Estimates, from a fitted model

# ML-estimated room-temperature thermal conductivity [W/(m K)]; ML-estimated atomic volume [Å³]
NaTaSn2I4Cl6 is 0.423, 32.4
FeCl is 3.18, 19.20
CsCdTe2 [I-4m2] is 0.69, 39.0
Mn₀.₄In₀.₆N is 15.0, 12.67
LiCaBi is 2.63, 25.9
AgNaSe is 0.78, 21.8
Zr₀.₇Y₀.₃O₁.₉₂₆ [Fm3̄m, No. 225] is 2.51, 12.12
C₀.₉₈Ga₀.₀₂ is 391, 7.40